Output of a DFT surrogate for known or invented materials (not simulated directly)

LaAg3Co [P21/m] was studied in ML-r2SCAN meta-GGA, where its bulk modulus B_0 equals 77 GPa.
the rhombohedral NiBr2(0001)/rhombohedral KDyS2(10-14) interface was studied in ML-r2SCAN+rVV10 with HSE06 band edges (remark: 4f levels left out), where its hole barrier from NiBr2 into KDyS2 equals -1.67 eV.
Within ML-r2SCAN+U, the (001) surface of Rb2VCl5 [Fmm2] is found to have a surface energy per unit area of 0.12 J/m^2.
Within ML-r2SCAN, without spin-orbit coupling, over all directions, KAg2SbS4 [I-42m, No. 121] is found to have an electron effective mass m* of 0.259 mₑ.
Within ML-r2SCAN meta-GGA, a Zr5Si3/CdS(0001) Schottky junction is found to have a specific interface energy γ_i of -0.82 J/m^2.
the interface of In0.8125Al0.1875P with InAs0.125P0.875 on GaAs0.625Sb0.375(001) was studied in ML-HSE06 + SOC (remark: this method failed a lab check), where its electron barrier from In0.8125Al0.1875P into InAs0.125P0.875 equals -0.33 eV.
amorphous Ge33Si16Te51 was studied in ML-r2SCAN+rVV10 (remark: a learned potential made the glass), where its Young's modulus equals 27.7 GPa.
Within ML-r2SCAN meta-GGA, Nd2CdO4 [C2/m] (at 300 K) is found to have a κ_L (isotopically pure) of 3.9 W m⁻¹ K⁻¹.
Within ML-r2SCAN meta-GGA, Ti3SiSb [Pm-3m, No. 221] is found to have a heat of formation of -0.56 eV/atom.
Within an ML model of a learned potential, Al2O3-SrO-Ta2O5 glass (molar ratio 52:40:8) is found to have a mass density of 3.97 g/cc.
Within ML-r2SCAN+rVV10, Ca7MgMn7CdSi7S30 [C2/c, No. 15] is found to have a heat of formation of -1.35 eV/atom.
Sc4LaGeN6 [C2/m, No. 12] was studied in ML-r2SCAN meta-GGA, where its bulk modulus B_0 equals 174 GPa.
Y3ScAl4In2Cu8 [P4/mmm] was studied in ML-r2SCAN meta-GGA, where its bulk modulus B_0 equals 98 GPa.
Within ML-r2SCAN+rVV10, amorphous Ge15As7Te78 (remark: a learned potential made the glass) is found to have a mass density of 5.46 g/cc.
Within ML-r2SCAN meta-GGA, the (1 0 0) facet of Y2TeSe2 [Pnma, No. 62] (from the bulk band edges) is found to have an ionization potential (IP) of 5.31 eV.
Within ML-r2SCAN with HSE06 band edges, a CoZn13/4H-SiC(0001) Schottky junction (remark: this method failed a lab check) is found to have an E_c − E_F at the interface of 1.42 eV.
NaBa3RhO6 [R-3c, No. 167] was studied in ML-r2SCAN meta-GGA, where its shear modulus μ equals 44.8 GPa.
Hf6GeSn [Pm-3, No. 200] was studied in ML-r2SCAN meta-GGA, where its bulk modulus B_0 equals 118 GPa.
HfO2-La2O3-SiO2 glass (molar ratio 91.6:5.3:3.2) was studied in ML-r2SCAN+rVV10 (remark: a learned potential made the glass), where its mass density equals 8.93 g/cc.
Within ML-r2SCAN+rVV10, one bismuth and one antimony atom with their lattice sites swapped in Bi3SbTe6 [P21/m, No. 11] (charge: 0) is found to have a defect formation energy E_form of a closely spaced antisite pair of -0.06 eV.
a TaRh3/Ga2AsSb(001) Schottky junction was studied in ML-r2SCAN with HSE06 band edges (remark: this method failed a lab check), where its E_c − E_F at the interface equals 0.21 eV.
One palladium and one iron atom with their lattice sites swapped in FePd2 [Immm, No. 71] (charge: 0) was studied in ML-r2SCAN meta-GGA, where its defect formation energy E_form of a closely spaced antisite pair equals 0.28 eV.
Within ML-r2SCAN with HSE06's shift, Sb34Ti30Si21Ag15 glass (remark: a learned potential made the glass; this method failed a lab check) is found to have a predicted Tauc bandgap E_g of 1.57 eV.
P2Br4 [P-1, No. 2] was studied in ML-r2SCAN meta-GGA, where its ε_∞ (r2SCAN) equals 3.96.
Fm-3m CeO2(110) on I4mm Pb2ZrTiO6(110) [perovskite (100)] was studied in ML-r2SCAN+rVV10 (remark: this method failed a lab check), where its work of interfacial separation equals 2.03 J/m^2.
A Ga atom occupying a Sb lattice site (Ga_Sb) in SbPF6 [Pm, No. 6] was studied in ML-HSE06 hybrid DFT (remark: further charges may be stable), where its charge-state transition level (+1/0) referenced to the VBM equals 1.53 eV.
Sr(111)/rock salt-structured BaO(110) was studied in ML-r2SCAN+rVV10 with HSE06 band edges, where its E_c − E_F at the interface equals -0.09 eV.
CuZnP2O7 [P21/c, No. 14] was studied in ML-r2SCAN meta-GGA, where its effective mass of a hole (m*_h) equals 11.5 mₑ.
Within ML-r2SCAN meta-GGA, an Os/CdZnTe2(001) Schottky junction is found to have a specific interface energy γ_i of 2.11 J/m^2.
CaCuCrTe3 [P21/m, No. 11] was studied in ML-r2SCAN+rVV10, where its shear modulus μ equals 22.1 GPa.
Within ML-r2SCAN+rVV10, Ge45S34Se21 glass (remark: a learned potential made the glass) is found to have a mass density of 3.92 g/cc.
amorphous Si59Ta24Mg17 oxide was studied in ML-r2SCAN meta-GGA (remark: a learned potential made the glass), where its predicted E_g (with band tails) equals 3.87 eV.